Surrogate-model predictions for possibly hypothetical materials

Task: estimate the ML-r2SCAN meta-GGA result for Y4Zn3In in R-3m, no. 166.
Answer: interband imaginary permittivity ε″ at 5 eV 5.29

Task: estimate the ML-r2SCAN meta-GGA result for ReCo3 in Amm2, no. 38.
Answer: Fermi-level spin polarization magnitude 0.7 %

Q: What does ML-r2SCAN+rVV10 give for ordered GeSb0.8As0.2 in I4/mmm, no. 139?
A: The unscreened plasma energy (minimum over polarisation directions) is 7.99 eV.

Task: estimate the ML-r2SCAN meta-GGA result for Ba2V4SnAl3 in C2/m, no. 12.
Answer: reflectance at 550 nm 48.2 %